{"formula": "Fr2Li2HfO4", "sg": "#12", "case": "(001) slab", "xc": "ML-r2SCAN meta-GGA", "E_vac − E_VBM [eV]": 2.58}
{"formula": "CuHg2AlS4", "sg": "I-42m", "case": "(112) surface", "xc": "ML-r2SCAN+rVV10", "E_vac − E_VBM [eV]": 5.63}
{"formula": "Ca2TeCl2", "sg": "#164", "case": "(0001) slab", "xc": "ML-r2SCAN meta-GGA", "E_vac − E_VBM [eV]": 5.63}
{"formula": "Li6Ca2GaSbO9", "sg": "#12", "case": "(111) slab", "xc": "ML-r2SCAN meta-GGA", "E_vac − E_VBM [eV]": 4.82}
{"formula": "Sb2Te2S", "sg": "#62", "case": "(100) slab", "xc": "ML-r2SCAN+rVV10", "E_vac − E_VBM [eV]": 4.98}
{"formula": "Rb2HgNpBr6", "sg": "R-3", "case": "(10-11) surface", "xc": "ML-r2SCAN+rVV10", "E_vac − E_VBM [eV]": 5.54}
{"formula": "GaAlSe3", "sg": "P321", "case": "(10-11) surface", "xc": "ML-r2SCAN+rVV10", "E_vac − E_VBM [eV]": 6.09}
{"formula": "LuCl3", "sg": "R-3", "case": "(0001) surface", "xc": "ML-r2SCAN+rVV10", "E_vac − E_VBM [eV]": 8.41}
{"formula": "Ca2SnO4 (dicalcium stannate)", "sg": "#91", "case": "(100) slab", "xc": "ML-r2SCAN+rVV10", "E_vac − E_VBM [eV]": 4.93}
{"formula": "Zn8B12O25", "sg": "#8", "case": "(20-1) slab", "xc": "ML-r2SCAN+U+rVV10", "E_vac − E_VBM [eV]": 6.57}
{"formula": "BiScO3", "sg": "Pnma", "case": "(210) surface", "xc": "ML-r2SCAN+rVV10", "E_vac − E_VBM [eV]": 5.69}
{"formula": "K4La3BiS8", "sg": "R-3m", "case": "(01-12) surface", "xc": "ML-r2SCAN+rVV10", "E_vac − E_VBM [eV]": 4.89}
{"formula": "ErYSeO6", "sg": "P212121", "case": "(001) surface", "xc": "ML-r2SCAN meta-GGA", "remark": "4f levels left out", "E_vac − E_VBM [eV]": 6.92}
{"formula": "ordered Zn0.5Cd0.5F2", "sg": "#2", "case": "(001) slab", "xc": "ML-r2SCAN meta-GGA", "E_vac − E_VBM [eV]": 8.47}
{"formula": "Sr2SnSbN", "sg": "#160", "case": "(11-20) slab", "xc": "ML-r2SCAN+rVV10", "E_vac − E_VBM [eV]": 3.38}
{"formula": "NiPtO3", "sg": "#161", "case": "(11-20) slab", "xc": "ML-r2SCAN meta-GGA", "E_vac − E_VBM [eV]": 6.20}
{"formula": "ordered Ga0.5Al0.5As", "sg": "#160", "case": "(11-20) slab", "xc": "ML-r2SCAN meta-GGA", "E_vac − E_VBM [eV]": 5.42}
{"formula": "MgHgTe2", "sg": "I-42d", "case": "(101) surface", "xc": "ML-r2SCAN+rVV10", "E_vac − E_VBM [eV]": 5.56}
{"formula": "Al4GeAs2Se", "sg": "#186", "case": "(10-10) slab", "xc": "ML-r2SCAN+rVV10", "E_vac − E_VBM [eV]": 5.27}
{"formula": "Mg6MnS8", "sg": "#225", "case": "(110) slab", "xc": "ML-r2SCAN meta-GGA", "E_vac − E_VBM [eV]": 5.59}
{"formula": "BaBiBS4", "sg": "#12", "case": "(100) slab", "xc": "ML-r2SCAN+rVV10", "E_vac − E_VBM [eV]": 5.62}
{"formula": "Ba2Ge2Te5", "sg": "#58", "case": "(100) slab", "xc": "ML-r2SCAN+rVV10", "E_vac − E_VBM [eV]": 4.58}
{"formula": "SrGeO2S", "sg": "#63", "case": "(100) slab", "xc": "ML-r2SCAN+D4", "E_vac − E_VBM [eV]": 6.01}
{"formula": "Ga2SiSnS8", "sg": "Pna21", "case": "(010) surface", "xc": "ML-r2SCAN+rVV10", "E_vac − E_VBM [eV]": 6.26}